Estimates, from a fitted model

# ML-estimated room-temperature thermal conductivity [W/mK]; ML-estimated Debye temperature [K]; ML-estimated bulk modulus [gigapascals]; ML-estimated enthalpy of formation [eV atom⁻¹]
In2Yb2Ho2Ge6S21 1.25 260 46.5 -1.1
Ni3Sb4Au3 [I-43d] 23.6 220 114 -0.16
Ag3ReO5 0.98 150 56 -0.9
BaLi3Ni2As3 9.5 280 51 -0.71
EuTeFeAs2 1.75 220 45.0 -0.8
Ba3MgRuO6 1.73 340 106 -2.6
AgMgSi 33.1 360 81 -0.12
HfSe2I12 0.50 100 10.0 -0.33
Zn2SnS4 2.23 280 43.7 -0.79
Li2TiWO6 3.13 510 116 -2.6
CdSiSb2 4.68 220 56 -0.03
Sr6TeS5 4.43 290 51 -2.4
BiHgO 2.41 130 38.1 -0.56
Ba2RhF7 1.41 260 53 -3.3
Ti0.95Hf0.05C [Fm-3m] 37.9 880 241 -1.0
ZnSiSbAs [I-42d] 7.2 300 67 -0.15